Values estimated by a neural network for possibly hypothetical materials (not simulated directly).

NiAl2S4 (R-3m) was studied in ML-r²SCAN, where its Curie-Weiss temperature θ<sub>CW</sub> equals -105 K.